Machine-learning estimates, not calculations

Ta(110) on Bi2O3(−101) (bismite structure); ML-predicted r2SCAN+rVV10 (remark: this method failed a lab check: a work of adhesion's change between two substrates); work of separation 2.68 J/m²
tetragonal NbGa₃(112)/cubic zinc telluride (110) stack; ML-predicted r2SCAN+rVV10 (remark: this method failed a lab check: work of separation); work of separation 0.78 J/m²
cubic tantalum(110)/cubic cobalt(111) stack; ML-predicted r2SCAN+rVV10; work of separation 4.92 J/m²
Ti-terminated pentatitanium trisilicide (0001) with an yttrium(0001) overlayer; ML-predicted r2SCAN+rVV10 (remark: this method has passed no lab check, and failed one on pairs that react); work of separation 2.66 J/m²
Fm-3m Pd(100) on P63/mmc GaS(0001); ML-predicted r2SCAN+rVV10 (remark: this method failed a lab check: work of separation); work of separation 1.17 J/m²
P-3m1 Sc2C(01-11) on R-3m NaTmS2(10-14); ML-predicted r2SCAN+rVV10 (remark: this method failed a lab check: work of separation); work of separation 1.24 J/m²
trigonal titanium diselenide (0001)/orthorhombic Ti₂Se(010) stack; ML-predicted r2SCAN+rVV10; work of separation 1.68 J/m²
tetragonal Nb₅Se₄(100)/rhombohedral magnesium cyanamide (011̄2) stack; ML-predicted r2SCAN+rVV10 (remark: this method failed a lab check: work of separation); work of separation 0.18 J/m²